Rough figures, taken from calculations and perturbed at random.

This section concerns Ge on Si's site next to a vacancy of O in α-quartz SiO2 (P3221), whose metastable transition level ε(0/1+) measured from the VBM in approximate r²SCAN is about 1.3 eV.
Checked the approximate r2SCAN+rVV10 with HSE06 band edges valence-band edge of SiC above that of CuAlTe2 for a SiC(110) (F-43m)/CuAlTe2(110) (I-42d) heterostructure and got about -1.42 eV.
Approximate r2SCAN (VASP, on a learned potential's structure, cutoff ev: 450, mesh ang: 32, semicore: True) predicts the segregation energy per defect for a Σ9(114) grain boundary in W with B in hole 1 to be -4.17 eV.
For a system consisting of a CaFI/Mg(OH)2 heterobilayer (remark: this method failed a lab check: barrier for holes), the approximate r2SCAN+rVV10 with HSE06 band edges valence-band edge of Mg(OH)2 above that of CaFI is 1.53 eV.
The approximate r²SCAN value of the lowest energy found at a separation of 5.45 Å relative to the nearest-neighbor pair (charge state 0) for a Ge–Ge defect pair (GeSi–GeSi) in c-Si is 0.17 eV.
Approximate HSE06+SOC conduction-band edge of In0.5625Ga0.4375P above that of GaAs0.6875P0.3125 for the GaAs0.6875P0.3125/In0.5625Ga0.4375P heterojunction, pseudomorphic on GaAs(001): about -0.12 eV.
The approximate HSE number for the valence-band edge of Si0.75Ge0.25 above that of Si of the interface of Si0.75Ge0.25 on Si(001) (remark: the alloy is an ordered stand-in) is 0.0 eV.
The approximate r2SCAN+rVV10 with HSE06 band edges valence-band edge of ZrS2 above that of PtSeS for a PtSeS/ZrS2 heterobilayer (remark: this method failed a lab check: barrier for holes) is -0.52 eV.
We consider a Si–Zn defect pair (SiAl–ZnAl) in w-AlN (remark: at or just beyond a band edge in HSE06), for which the approximate HSE transition level ε(2-/0) measured from the VBM is 5.92 eV.
Note on substitutional Si on the Ge site at the GaAs/Ge(110) interface (1.46×10¹⁴ cm⁻²): change in the band offsets of GaAs relative to Ge with approximate r²SCAN is about 0.0 eV.
Q: What is the approximate r2SCAN with HSE06 band edges p-type Schottky barrier height for FeGe on InGaAs2(001) (remark: this method failed a lab check: a barrier's change between two contacts on one III–V crystal; this method failed a lab check: a barrier's change between two nitrides or other such compounds on Si or Ge)? A: about 0.0 eV.
Note on La on Hf's site next to Nb on Hf's site in monoclinic HfO2 (P21/c): transition level ε(2-/1-) measured from the VBM with approximate PBE0 is 4.69 eV.
[approximate r²SCAN] The migration barrier in all three dimensions for N(i) diffusion in Si (Fd-3m, diamond-cubic, q=-1) is 0.5 eV.
For the pair binding energy (neutral pair from neutral constituents, isolated defects minus complex) for an O–Sn defect pair (OAs–SnGa) in ZB GaAs, the approximate HSE value is 1.8 eV.
The table lists the approximate r²SCAN lowest energy found at a separation of 5.45 Å relative to the nearest-neighbor pair (charge state 0) for an In–P defect pair (InSi–PSi) in diamond cubic Si as 0.7 eV.
The dopant energy in bulk AlAs relative to bulk GaAs that approximate HSE assigns to the copper interstitial at the interface between AlAs and the GaAs(001) substrate (1.56×10¹⁴ cm⁻²) is about 0.0 eV.
Note on Pt(i) diffusion in BAs (F-43m, zinc-blende, q=0): migration barrier in all three dimensions with approximate HSE is 0.96 eV.
In the case of an YF3(010) (Pnma)/In4Te3(010) (Pnnm) heterostructure, the valence-band edge of YF3 above that of In4Te3 from approximate r2SCAN+rVV10 with HSE06 band edges is about -6.05 eV.
